Calculated results with some random noise added

Formula; System; Functional; Remark; Result
monoclinic HfO2; Cu at an interstitial site directly beside the N-on-O substitution; approximate HSE06; -; binding energy associated with N_O(-1) + Cu_i(+1) → N_O–Cu_i(0) 0.38 eV
bulk 2H-MoS2; interstitial Ga, q = +1; approximate r2SCAN; r2SCAN's barrier changed by -0.12 eV from the smaller supercell to the larger, so it may not be converged in the cell's size; long-range migration barrier (within the (0 0 1) plane) 1.39 eV
3C-SiC; C vacancy and the O-on-C substitution side by side; approximate HSE06; -; transition level above valence band (+1/0) 1.98 eV
α-quartz SiO2; As_Si-C_Si complex; approximate HSE06; the host may rearrange around As_Si–C_Si(-1); pair binding energy for a Fermi level at mid-gap 0.66 eV
α-Al2O3; C_O-Hf_Al pair; approximate HSE06; -; complex binding energy for total charge -1 2.22 eV
hexagonal La2O3; O_i defect next to the Hf_La substitutional defect; approximate HSE06; -; binding energy (positive if they attract) (Hf_La(+1) + O_i(0) → Hf_La–O_i(+1)) 0.31 eV
LaAlO3; Si interstitial with charge 0, rhombohedral; approximate HSE06; r2SCAN's barrier changed by -0.34 eV from the smaller supercell to the larger, so it may not be converged in the cell's size; migration barrier (in all three dimensions) 1.54 eV
wurtzite GaN; Ca on the Ga site next to a Zn atom occupying a Ga site; approximate HSE06; -; pair binding energy at total charge -1 -0.18 eV